Machine-learning estimates, not calculations

compound; system; theory; remark; depth of the +2/+1 level below the CBM [eV]
ZB GaAs; first-neighbour pair formed by the Hf-on-Ga substitution and one Si atom in place of a host Ga atom; ML-estimated HSE06; shallow levels aren't counted; 0.03